## BaSrZnSe3 [Pnma]
ML-r2SCAN+rVV10 shifted to the HSE06 gap results
ideal PCE at 0.5 μm absorber thickness (direct transitions only): 4.1 %

## K2NaRuF6 [P21/c]
ML-r2SCAN shifted to the HSE06 gap results
ideal PCE at 0.5 μm absorber thickness (direct transitions only): 0.5 %

## Sc3AsSe6 [Cmc21]
ML-r2SCAN shifted to the HSE06 gap results
ideal PCE at 0.5 μm absorber thickness (direct transitions only): 22.2 %

## Tl2CuCdF6 [I4/mmm]
ML-r2SCAN shifted to the HSE06 gap results
ideal PCE at 0.5 μm absorber thickness (direct transitions only): 0.1 %

## Cs2KPb2F7 [Cm]
ML-r2SCAN shifted to the HSE06 gap + SOC results
ideal PCE at 0.5 μm absorber thickness (direct transitions only): 0.4 %

## pyrochlore Pr2Hf2O7
ML-r2SCAN shifted to the HSE06 gap results
ideal PCE at 0.5 μm absorber thickness (direct transitions only): 0.0 %

## Na2H10CO2F12 [C2]
ML-r2SCAN shifted to the HSE06 gap results
ideal PCE at 0.5 μm absorber thickness (direct transitions only): 0.0 %

## KLiTiCl6 [P312]
ML-r2SCAN+rVV10 shifted to the HSE06 gap results
ideal PCE at 0.5 μm absorber thickness (direct transitions only): 1.2 %

## MgGa2Se2S2 [Cccm]
ML-r2SCAN+rVV10 shifted to the HSE06 gap results
ideal PCE at 0.5 μm absorber thickness (direct transitions only): 2.8 %

## RbNa4SbO5 [C2/m]
ML-r2SCAN shifted to the HSE06 gap results
ideal PCE at 0.5 μm absorber thickness (direct transitions only): 0.3 %

## Na24Er7BiBr48 [P-1]
ML-r2SCAN+rVV10 shifted to the HSE06 gap results
ideal PCE at 0.5 μm absorber thickness (direct transitions only): 0.0 %

## P5H6Br2S5 [P-1]
ML-r2SCAN+rVV10 shifted to the HSE06 gap results
ideal PCE at 0.5 μm absorber thickness (direct transitions only): 0.7 %

## KGdH4 [P-1]
ML-r2SCAN+rVV10 shifted to the HSE06 gap results
ideal PCE at 0.5 μm absorber thickness (direct transitions only): 0.9 %

## KAgPuSe3 [Cmcm]
ML-r2SCAN+rVV10 shifted to the HSE06 gap results
ideal PCE at 0.5 μm absorber thickness (direct transitions only): 22.7 %

## ZnP15 [P-1]
ML-r2SCAN+rVV10 shifted to the HSE06 gap results
ideal PCE at 0.5 μm absorber thickness (direct transitions only): 23.0 %

## RbGdO3 [Pm-3m]
ML-r2SCAN shifted to the HSE06 gap results
ideal PCE at 0.5 μm absorber thickness (direct transitions only): 1.5 %